{"compound": "TiN(001) on Mo-ended Mo3Si(001) (A15 structure)", "method": "ML-r²SCAN+rVV10", "remark": "this method failed a lab check", "W_sep [J m⁻²]": 2.33}
{"compound": "In0.0625Al0.1875Ga0.75Sb/Al0.25Ga0.75Sb on GaSb(110)", "method": "ML-HSE06 + spin-orbit coupling", "remark": "this method failed a lab check", "valence band offset of In₀.₀₆₂₅Al₀.₁₈₇₅Ga₀.₇₅Sb with respect to Al₀.₂₅Ga₀.₇₅Sb [eV]": 0.06}